Estimates for ideal, clean interfaces

ML-r²SCAN+rVV10 gives NaTl-type LiGa(111) on zinc-blende ZnTe(111)A (remark: this method failed a lab check: work of separation) a work of separation of 0.99 J m⁻².

ML-r²SCAN+rVV10 gives C15 ScNi₂(111) on Mn5Si3-type Y₅Si₃(101̄0) a work of separation of 3.49 J m⁻².

ML-r²SCAN+rVV10 gives cubic C(100) on pyrite-type RuTe₂(100) a work of separation of 2.36 J m⁻².

ML-r²SCAN+rVV10 gives CsCl-type NdZn(100) on rhombohedral Sb₂TeSe₂(0001) (remark: this method failed a lab check: work of separation) a work of separation of 2.04 J m⁻².